Machine-learning estimates, not calculations

Formula	Symmetry	System	Functional	Remark	Result
rutile SnO2	-	Mg occupying one Sn site adjacent to Cd on the Sn sublattice	ML-estimated HSE06	shallow levels aren't counted	transition level below conduction band (-1/-2) 1.33 eV
hexagonal La2O3	P-3m1	Lu_La substitution beside substitutional C on the O sublattice	ML-estimated HSE06	shallow levels aren't counted	ε(+4/+2) measured down from the conduction band edge 2.4 eV
rock-salt MgO	-	complex of In at a Mg site and an extra, interstitial N atom	surrogate HSE06	shallow levels aren't counted	+2/+1 transition level relative to the CBM (downward) 4.76 eV
monoclinic ZrO2	-	F_O substitution beside substitutional Ba on the Zr sublattice	surrogate HSE06	shallow levels aren't counted	+2/+1 thermodynamic level below the CBM 4.7 eV
Hf0.5Zr0.5O2 in hafnia's polar orthorhombic form, with Hf and Zr in alternate (001) planes	-	P substituting for Hf as a nearest neighbour of P occupying one Hf site	ML-predicted HSE06	shallow levels aren't counted	transition level below conduction band (-2/-4) 0.48 eV
beta-Ga2O3	-	complex of C substituting for O and an extra F atom between lattice sites at nearest-neighbour separation	ML-predicted HSE06	shallow levels aren't counted	transition level below conduction band (0/-1) 1.35 eV
ferroelectric orthorhombic HfO2	-	W on Hf's site next to Y on Hf's site	ML-HSE06	shallow levels aren't counted	0/-1 thermodynamic level below the CBM 2.4 eV
α-Al2O3	-	P_O-Se_O pair	surrogate HSE06	shallow levels aren't counted	charge transition level (+3/+2) below the conduction band minimum 6.01 eV
quartz-type GeO2	-	Te on O's site next to interstitial Fe	surrogate HSE06	shallow levels aren't counted	CBM-referenced depth of ε(+4/+3) 5.02 eV
c-BN	-	complex of the Ga-on-N substitution and Ag on the B sublattice at nearest-neighbour separation	ML-HSE06	shallow levels aren't counted	E_C − ε(+2/+1) 4.74 eV
zinc-blende GaAs	-	extra Mn atom between lattice sites with the P-on-Ga substitution as its nearest neighbour	ML-HSE06	shallow levels aren't counted	ε(+1/0) measured down from the conduction band edge 0.37 eV
tetragonal SrTiO3	-	Be on Ti's site next to Si on Sr's site	surrogate HSE06	shallow levels aren't counted	ε(0/-2) measured down from the conduction band edge 0.27 eV